Machine-learning estimates, not calculations

[ML-estimated r²SCAN] bixbyite scandium oxide (Ia-3, no. 206), Co(i) diffusion, q = 0: migration barrier = 0.72 eV